Approximate values from a learned model for possibly hypothetical materials (not simulated directly).

At the ML-r²SCAN level, In9SbTe2As3S9 in R3m (remark: without LO-TO splitting) shows a top zone-centre optical mode of 316 cm-1.

At the ML-r²SCAN+rVV10 with HSE06 band edges level, cubic ZrN(100)/cubic Si(110) (remark: this method failed a lab check) shows a Schottky barrier Φn of 0.9 eV.